Machine-learning estimates, not calculations

{"formula": "P4/mmm CuAu(110) on R-3m Tl2O(0001)", "xc": "ML-estimated r2SCAN+rVV10", "remark": "this method failed a lab check: work of separation", "work of separation [J/m²]": 1.06}
{"formula": "Ta2N (10-10) (P-31m) on Ta2Te3 (20-1) (C2/m)", "xc": "ML-estimated r2SCAN+rVV10", "work of separation [J/m²]": 1.51}
{"formula": "Pm-3m FeNi3(111) on P-6m2 MoP(0001)", "xc": "ML-estimated r2SCAN+rVV10", "work of separation [J/m²]": 4.94}
{"formula": "HfO2 (001) (Pbca) on B (01-12) (R-3m)", "xc": "ML-estimated r2SCAN+rVV10", "work of separation [J/m²]": 2.63}
{"formula": "NdS (100) (Fm-3m) on Sn (100) (I4_1/amd)", "xc": "ML-estimated r2SCAN+rVV10", "work of separation [J/m²]": 1.17}
{"formula": "Ta5Si3 (211) (I4/mcm) on PbTi3O7 (001) (P2_1/m)", "xc": "ML-estimated r2SCAN+rVV10", "remark": "this method failed a lab check: work of separation", "work of separation [J/m²]": 2.09}
{"formula": "Nb5Ge3 (101) (I4/mcm) on ZnO (11-20) (P6_3mc)", "xc": "ML-estimated r2SCAN+rVV10", "remark": "this method failed a lab check: work of separation", "work of separation [J/m²]": 2.37}
{"formula": "V3Sb (100) (Pm-3n) on NbN (100) (Fm-3m)", "xc": "ML-estimated r2SCAN+rVV10", "work of separation [J/m²]": 2.98}
{"formula": "Pnma Co2Si(100) on Pnma TaVO5(100)", "xc": "ML-estimated r2SCAN+rVV10", "remark": "this method failed a lab check: work of separation", "work of separation [J/m²]": 1.35}
{"formula": "Fm-3m Pd(110) on Ibam V6Si5(011)", "xc": "ML-estimated r2SCAN+rVV10", "work of separation [J/m²]": 4.44}
{"formula": "Pnma GeS(100) on F-43m InAs(111)A", "xc": "ML-estimated r2SCAN+rVV10", "work of separation [J/m²]": 0.42}
{"formula": "Pm-3m LuPd(100) on I-42m V3S(110)", "xc": "ML-estimated r2SCAN+rVV10", "work of separation [J/m²]": 2.86}
{"formula": "CrSi2 (10-10) (P6_222) on Ba2ZrO4 (001) (I4/mmm)", "xc": "ML-estimated r2SCAN+rVV10", "work of separation [J/m²]": 1.86}
{"formula": "Au (001)/C40-structured TaSi2 (11−21) interface", "xc": "ML-estimated r2SCAN+rVV10", "remark": "this method has passed no lab check, and failed one on pairs that react", "work of separation [J/m²]": 2.76}
{"formula": "Tl (0001)/TiSi-terminated Mn5Si3-structured Ti5Si3 (10−11) interface", "xc": "ML-estimated r2SCAN+rVV10", "remark": "this method has passed no lab check, and failed one on pairs that react", "work of separation [J/m²]": 1.55}
{"formula": "TiB (001) (Pnma) on AgGaTe2 (110) (I-42d)", "xc": "ML-estimated r2SCAN+rVV10", "remark": "this method failed a lab check: work of separation", "work of separation [J/m²]": 2.22}
{"formula": "KZnF3 (100) (Pm-3m) on AgAlS2 (101) (I-42d)", "xc": "ML-estimated r2SCAN+rVV10", "work of separation [J/m²]": 1.2}
{"formula": "Mg (0001)/wolframite-structured MgWO4 (−111) interface", "xc": "ML-estimated r2SCAN+rVV10", "remark": "this method failed a lab check: a work of adhesion's change between two substrates", "work of separation [J/m²]": 1.06}
{"formula": "ScPtSb (110) (F-43m) on HfSiO4 (101) (I4_1/amd)", "xc": "ML-estimated r2SCAN+rVV10", "work of separation [J/m²]": 1.43}
{"formula": "TbMg (100) (Pm-3m) on KLaO2 (0001) (R-3m)", "xc": "ML-estimated r2SCAN+rVV10", "remark": "this method failed a lab check: work of separation", "work of separation [J/m²]": 0.28}
{"formula": "TaB2 (10-12) (P6/mmm) on TiN (100) (Fm-3m)", "xc": "ML-estimated r2SCAN+rVV10", "work of separation [J/m²]": 3.25}
{"formula": "Au (110) (Fm-3m) on SiO2 (001) (P4_12_12)", "xc": "ML-estimated r2SCAN+rVV10", "remark": "this method failed a lab check: work of separation", "work of separation [J/m²]": 1.17}
{"formula": "I41/amd Mo2N(101) on P21/m HfTe3(001)", "xc": "ML-estimated r2SCAN+rVV10", "work of separation [J/m²]": 2.13}
{"formula": "Co (10-10) (P6_3/mmc) on Nb2C (100) (Pnma)", "xc": "ML-estimated r2SCAN+rVV10", "work of separation [J/m²]": 3.49}